Neural-network predictions for materials that may not exist (not calculations):

formula	symmetry	method	predicted absorption onset relative to the band gap [eV]
triclinic H7Hf7N3O6	P-1	ML-r2SCAN+rVV10 shifted to the HSE06 gap	0.347
monoclinic CrF21Ge7	P2	ML-r2SCAN+U shifted to the HSE06 gap	0.164
orthorhombic indium phosphate	Pmn21	ML-r2SCAN shifted to the HSE06 gap + SOC	0.925
monoclinic C12H11F2O8Mg	P21/m	ML-r2SCAN+rVV10 shifted to the HSE06 gap	0.067
Ra3SrBi2O9	P-3m1	ML-r2SCAN shifted to the HSE06 gap	0.407
triclinic CsIr4K3La6O24Zn2	P1	ML-r2SCAN shifted to the HSE06 gap	0.043
orthorhombic AsBi3S6	Cmc21	ML-r2SCAN+rVV10 shifted to the HSE06 gap	0.183
tetragonal Br3Cs2Na5O2	I4/mmm	ML-r2SCAN+rVV10 shifted to the HSE06 gap	0.150
cubic AgB3N6Ra4	Im-3m	ML-r2SCAN shifted to the HSE06 gap	0.755
tetragonal CsFrS	P4/nmm	ML-r2SCAN+rVV10 shifted to the HSE06 gap	0.363
monoclinic RbS3	P21/c	ML-r2SCAN+rVV10 shifted to the HSE06 gap	0.104
monoclinic BiP2S7Tl	P21/c	ML-r2SCAN shifted to the HSE06 gap + SOC	0.092
rhombohedral Bi3O6Ta	R3	ML-r2SCAN shifted to the HSE06 gap	0.252
monoclinic BrCl2HNa4	P2/m	ML-r2SCAN+rVV10 shifted to the HSE06 gap	0.230
orthorhombic Ag2F4Zn	Cmmm	ML-r2SCAN shifted to the HSE06 gap	1.055
trigonal Ba3Bi2O9Sr	P-3m1	ML-r2SCAN shifted to the HSE06 gap	0.530